Machine-learning estimates, not calculations

bcc Ta(111)/hexagonal PtSb(10-10) interface
functional: estimated r²SCAN+rVV10
work of separation: 3.64 J/m²